Machine-learning estimates for possibly hypothetical materials:

| Compound | Space group | Case | Theory | Remark | Result |
|---|---|---|---|---|---|
| IrThIn | C2/c, No. 15 | - | ML-r²SCAN+rVV10 | - | enthalpy of formation -0.83 eV/atom |
| Ca₂Ir₄Zn₃ | C2/m, No. 12 | neutral point defect V(Ca), calcium-rich environment | ML-r²SCAN | - | E_form 3.24 eV |
| Cu2MgSiTe4 | I-42m | Mg and Cu on each other's sites, charge: 0 | ML-r²SCAN | - | formation energy of a close antisite pair 0.31 eV |
| La₄Te₂AsRu₃S₂ | P2/m, No. 10 | - | ML-r²SCAN+rVV10 | - | G 41.9 GPa |
| cubic Li(111)/tetragonal ZnSnP₂(100) interface | - | - | ML-r²SCAN+rVV10 | this method failed a lab check | work per unit area to separate the interface into two free surfaces 2.14 J/m^2 |
| ordered Cd₀.₇₅Zn₀.₂₅Te | P6₃mc, No. 186 | - | ML-r²SCAN and r²SCAN+rVV10 | - | static relative permittivity 10.2 |
| a-Mo–Mg–Zr (50 at.% Mo, 37 at.% Mg and 13 at.% Zr) | - | - | ML-r²SCAN | a learned potential made the glass | volumetric mass density 6.05 g/cm3 |
| junction between HgMgSe (Hg content 50%) and GaAsSb (Sb content 12.5%), (001) orientation, at the in-plane lattice constant of In₀.₇₅Al₀.₂₅As | - | - | ML-HSE06 with spin–orbit coupling | this method failed a lab check | electron barrier from Hg₀.₅Mg₀.₅Se into GaAs₀.₈₇₅Sb₀.₁₂₅ 0.14 eV |